Estimates, from a fitted model

# ML-estimated Debye θ [K]; ML-estimated atomic volume [Å^3]; ML-estimated formation energy [eV/atom]; ML-estimated thermal conductivity [W/m·K]; ML-estimated melting temperature [kelvins]
Nb0.92Mo0.08B2, 844, 8.99, -0.71, 74, 3196
Ti4Sn, 346, 17.76, -0.30, 3.9, 1725
Ta0.8Nb0.2PbSe2, 149, 23.9, -0.78, 5.2, 1385
Ga4SiO8, 599, 10.56, -2.46, 7.8, 1901
LuPtIn, 200, 20.6, -0.99, 16, 1946
Mn6Co16Sb7, 323, 13.82, -0.17, 14, 1358
Mo3PtCa, 287, 17.77, -0.18, 23, 1832
TmS0.9O0.1, 266, 19.23, -2.31, 23, 2468